Surrogate-model predictions

At the ML-estimated r2SCAN level, diffusion of interstitial vanadium in HfO2 (P21/c, No. 14) (monoclinic, q=+3) shows a migration barrier of 2.56 eV.